Na12Cr4Br3Cl21 [P-1, triclinic]
functional: ML-r2SCAN+U+rVV10
distance to the next valence band of its spin: 0.01 eV